Estimates, from a fitted model

For each compound: ML-estimated static dielectric constant; ML-estimated Debye temperature [K]
Ga₂AlP₃ = 10.6 457
N₀.₇O₀.₃ = 3.09 163
Mn₄Ta₃NdBa₂O₁₅ = 29.8 417
SmNb₃Sr₃O₁₂ = 34.9 431
YbHoO₃ = 20.0 400
Sr4La0.08PrNd2.92O10 = 23.0 375
Cs₂Se = 7.3 114
Nd2MnCoO6 = 17.8 410
Cd₂Ho₀.₉Er₀.₁NbB₀.₀₁₈O₆.₀₃₆ = 25.5 388
Cl₂S₂O₁₃ = 5.2 227
Pr₂B₂S₅ = 14.8 307
Sm8Ho2CuO16 = 18.0 389
Fe2WO7 = 25.0 431
Sm₀.₀₆Hf₀.₉₄O₁.₉₄₃ = 20.6 455
Eu₂Hf₀.₂₇Ti₁.₇₃O₇ = 44.2 495
Ir₀.₆₇S₁.₈Te₀.₂ = 14.3 322
Tl3PN4 = 18.2 206
KC₃ = 5.3 282
SiO₁.₉Se₀.₁ = 4.49 519
MoWCoS₆ = 14.3 281
V₂Ca₂BaO₈ = 13.7 403
I4/m Ba1.6TbCe0.018NbPb0.4O6.04 = 58 367
Ca4O0.14Se0.86Br6 = 9.0 201
LiTl₃O₂ = 19.9 141
WNa₃RbO₅ = 8.2 304
Ba5Cu2S3Se4 = 12.3 222
SrKF₃ = 6.9 336
EuI₃ = 8.0 116
Zn₂Si₃Pb₄SeO₁₅ = 17.4 295
Na₁.₂₇Ag₀.₇₃MoO₄ = 8.5 280
Al₂Gd₃KO₈ = 16.4 474
HfTeS₄ = 20.4 200